Estimated by a model fitted to DFT

Calculations on interstitial In diffusion in LaAlO₃ (No. 167) (rhombohedral, 1+ charge state) with ML-estimated HSE06 yield a migration barrier of 1.05 eV.